Estimated by a model fitted to DFT

Crystal & Space group & Case & Functional & Remark & Result \\
\hline
alpha-quartz SiO2 & P3221 & C(Si)–Lu(Si) & ML-estimated HSE & shallow levels aren't counted & trap depth Ec − Et (0/+1) 6.79 eV \\
HfZrO4 & Pc & Re(i) migration, ordered ferroelectric, 3+ charge state & ML-predicted r²SCAN & - & migration barrier 2.48 eV \\
monoclinic HfO2 & P21/c & Si on O's site next to interstitial H & ML-estimated HSE & - & pairing energy (Si(O)^{+6} + H(i)^{+1} -> (Si(O)-H(i))^{+7}, energy released on pairing) -1.27 eV \\
SiC & F-43m & Mn(i) migration, 3C, neutral charge state & ML-predicted HSE & - & migration barrier 2.39 eV \\
zinc-blende SiGe & F-43m & Bi(Ge)–In(Ge), long-range-ordered alloy & ML-predicted HSE & - & pairing energy (Bi(Ge)^{+1} + In(Ge)^{-1} -> (Bi(Ge)-In(Ge))^{0}, energy released on pairing) 0.27 eV \\
2H-MoS2 & P63/mmc & C on S's site next to interstitial Cu & ML-predicted HSE & - & pairing energy (neutral defects, energy released on pairing) 1.83 eV \\
rutile (TiO2) & - & C(Ti)–Sc(Ti) & ML-estimated HSE & - & pairing energy (C(Ti)^{+2} + Sc(Ti)^{0} -> (C(Ti)-Sc(Ti))^{+2}, energy released on pairing) 0.67 eV \\
GaN & - & Li(Ga)–Mn(i) & surrogate HSE & - & pairing energy (Li(Ga)^{-1} + Mn(i)^{+2} -> (Li(Ga)-Mn(i))^{+1}, energy released on pairing) 3.8 eV \\
GaP & - & W(Ga)–Ni(i) & estimated HSE & - & pairing energy (W(Ga)^{+2} + Ni(i)^{0} -> (W(Ga)-Ni(i))^{+2}, energy released on pairing) 0.15 eV \\
zinc-blende GaAs & F-43m & La on Ga's site next to Mo on Ga's site & estimated HSE & shallow levels aren't counted & trap level Et − Ev (0/+1) 0.77 eV \\
theta-Al2O3 & - & Ga(Al)–Ni(i) & ML-HSE & shallow levels aren't counted & trap level Et − Ev (0/+1) 3.57 eV \\
monoclinic ZrO2 & P21/c & Nb on Zr's site next to Si on O's site & ML-HSE & shallow levels aren't counted & trap depth Ec − Et (+5/+7) 3.06 eV \\
Si & - & C(Si)–P(Si) & ML-predicted HSE & - & pairing energy (neutral defects, energy released on pairing) -0.09 eV \\
fluorite CaF2 & - & As(Ca)–O(i) & ML-predicted HSE & - & pairing energy (neutral defects, energy released on pairing) 3.13 eV \\
Ge & - & Ru(Ge)–Cr(i) & ML-estimated HSE & - & pairing energy (Ru(Ge)^{0} + Cr(i)^{0} -> (Ru(Ge)-Cr(i))^{0}, energy released on pairing) 0.97 eV \\
BN & F-43m & F(N)–C(i) & ML-predicted HSE & shallow levels aren't counted & trap level Et − Ev (+1/+2) 1.73 eV \\
ceria (CeO2) & Fm-3m & Be(Ce)–Cl(i) & estimated HSE & shallow levels aren't counted & trap level Et − Ev (−3/−2) 3.01 eV \\
ZnO & - & Na(Zn)–Ta(Zn) & ML-HSE & - & pairing energy (EF at the CBM, energy released on pairing) 0.71 eV \\
CdTe & - & Ag(Cd)–O(Te) & surrogate HSE & - & pairing energy (Ag(Cd)^{0} + O(Te)^{0} -> (Ag(Cd)-O(Te))^{0}, energy released on pairing) 0.19 eV \\
InGaZnO4 & P2/m & Ge on In's site next to interstitial Mn, an ordered alloy & ML-predicted HSE & shallow levels aren't counted & trap depth Ec − Et (+2/+3) 1.23 eV \\
romarchite (SnO) & - & Sr(Sn)–Cr(i) & ML-estimated HSE & shallow levels aren't counted & trap level Et − Ev (+1/+2) 0.49 eV \\
Sc2O3 & Ia-3 & Ge migration by the interstitial mechanism, bixbyite, charge +2 & ML-HSE & - & migration barrier 1.58 eV \\
bixbyite In2O3 & - & Cl(O)–In(i) & ML-predicted HSE & shallow levels aren't counted & trap level Et − Ev (+2/+4) 2.16 eV \\
rhombohedral LaAlO3 & R-3c & Cl(O)–N(O) & surrogate HSE & - & pairing energy (Cl(O)^{+1} + N(O)^{+1} -> (Cl(O)-N(O))^{+2}, energy released on pairing) 0.28 eV \\